ML-r2SCAN+rVV10 with HSE06 band edges predicts that As-site Sb (SbAs) in RbGe3As3 (No. 62) (at the chemical potential limit most favorable to the defect) (remark: further charges may be stable) has a formation energy with Fermi level in mid gap of 0.10 eV.
ML-r2SCAN with HSE06 band edges predicts that Ba-site K (KBa) in barium tungstate-II (at the chemical potential limit most favorable to the defect) (remark: further charges may be stable) has a formation energy with Fermi level in mid gap of 0.16 eV.
ML-r2SCAN with HSE06 band edges gives an O-site vacancy (VO) in Ac2Ti3Tl2S2O12 (No. 147) (at the chemical potential limit most favorable to the defect) (remark: further charges may be stable) a formation energy with Fermi level in mid gap of 1.89 eV.
an ML model of the study of a defect (r2SCAN, against HSE06's band edges) gives a Cd interstitial (Cd_i) in B3NbO7 (No. 20) (remark: further charges may be stable) a defect's formation energy in mid-gap, under the growth that favours it of 0.75 eV.
an ML model of the study of a defect (r2SCAN, against HSE06's band edges) predicts that Ga-site Na (NaGa) in GaAs (gallium(III) arsenide) (No. 216) (remark: further charges may be stable) has a defect's formation energy in mid-gap, under the growth that favours it of 2.23 eV.
an ML model of the study of a defect (r2SCAN, against HSE06's band edges) gives a native Ga interstitial (Ga_i) in silver iron gallium telluride (AgFe2GaTe4) (No. 121) (remark: further charges may be stable) a defect's formation energy in mid-gap, under the growth that favours it of 1.95 eV.
an ML model of the study of a defect (r2SCAN, against HSE06's band edges, with one trapped carrier's self-interaction removed) gives a H interstitial (H_i) in MgAl2GeN4 (No. 121) (remark: further charges may be stable) a defect's formation energy in mid-gap, under the growth that favours it of 1.58 eV.
ML-r2SCAN with HSE06 band edges gives Si vacancy in CaGeSiO5 (C2/c) (in the growth that favours it most) (remark: further charges may be stable) a formation energy with Fermi level in mid gap of 5.48 eV.